Estimated by a model fitted to DFT

Q: What does ML-estimated r²SCAN+rVV10 give for TiRe (100) [Pm-3m] deposited on Ti2GaN (0001) [P6_3/mmc]?
A: The work of separation is 5.6 J/m².

Q: What does ML-estimated r²SCAN+rVV10 give for CaWO4 (101) [I4_1/a] deposited on KCuO2 (110) [Cmcm]?
A: The work of separation is 0.9 J/m².

Task: estimate the ML-estimated r²SCAN+rVV10 result for NdSb (100) [Fm-3m] deposited on SrSe (100) [Fm-3m] (remark: this method failed a lab check: work of separation).
Answer: work of separation 1 J/m²

Q: What does ML-estimated r²SCAN+rVV10 give for Hf5Ge3 (10-10) [P6_3/mcm] deposited on Hf3Ge2 (100) [P4/mbm]?
A: The work of separation is 3.5 J/m².

Task: estimate the ML-estimated r²SCAN+rVV10 result for the SrO-terminated SrTiO3 (001)/Ru (0001) interface (remark: this method failed a lab check: a work of adhesion's change between two substrates).
Answer: work of separation 0.9 J/m²

Task: estimate the ML-estimated r²SCAN+rVV10 result for RbHoSe2 (10-14) [R-3m] deposited on Li2Te (111) [Fm-3m].
Answer: work of separation 0.5 J/m²

Task: estimate the ML-estimated r²SCAN+rVV10 result for ScRh3 (110) [Pm-3m] deposited on YSi2 (10-10) [P6/mmm].
Answer: work of separation 4.5 J/m²

Q: What does ML-estimated r²SCAN+rVV10 give for P-62m TaN(10-11) on Pnma Cr3C(010)?
A: The work of separation is 4.7 J/m².

Task: estimate the ML-estimated r²SCAN+rVV10 result for Fe2O3 (0001) [R-3c] deposited on CaMg2As2 (0001) [P-3m1].
Answer: work of separation 1.9 J/m²

Q: What does ML-estimated r²SCAN+rVV10 give for Fe (110) [Im-3m] deposited on SrO2 (001) [I4/mmm] (remark: this method failed a lab check: work of separation)?
A: The work of separation is 4.1 J/m².

Q: What does ML-estimated r²SCAN+rVV10 give for Fd-3m YRh2(110) on Fd-3m LaPt2(100)?
A: The work of separation is 3.2 J/m².

Q: What does ML-estimated r²SCAN+rVV10 give for the TiSi (210)/Ag (111) interface (remark: this method has passed no lab check, and failed one on pairs that react)?
A: The work of separation is 2 J/m².

Task: estimate the ML-estimated r²SCAN+rVV10 result for MnAl (001) [P4/mmm] deposited on Ta2C (01-11) [P-3m1].
Answer: work of separation 4 J/m²

Q: What does ML-estimated r²SCAN+rVV10 give for SrHg (110) [Pm-3m] deposited on CdS (110) [F-43m] (remark: this method failed a lab check: work of separation)?
A: The work of separation is 1.5 J/m².

Q: What does ML-estimated r²SCAN+rVV10 give for Ta2AlC (0001) [P6_3/mmc] deposited on RuGa2 (001) [Fddd] (remark: this method failed a lab check: work of separation)?
A: The work of separation is 4.7 J/m².

Task: estimate the ML-estimated r²SCAN+rVV10 result for P4/mmm PdHg(101) on Fm-3m HoTe(100).
Answer: work of separation 1.7 J/m²